Estimates, from a fitted model

ML-estimated energy gap [eV]
C0.8N0.2 3.2
Ag0.65Ga0.62Ge0.385S1.84Se0.16 2.6
Tl7BSe5 1.0
Ga2CuSb0.35S3.15 1.9
AgK0.08Cu1.92PSe4 1.5
K0.52Na0.48Cl 8.3
ZnAg2GeTe4 0.80
nickel rhodite 1.8
Cs2HoNb6Br18 1.1
Lu0.22La0.78PO4 7.9
hexagonal BaTi0.67Sc0.33O2.9 (space group P63/mmc, No. 194) 3.5
AgGa3As2Se2 1.2
TeCl2O2 (space group Pmc21) 2.9
Cd1.06Cu2.09Si0.0475Ge0.9025Se4 1.3
WS0.2Se1.8 1.7
LiSbS3 1.9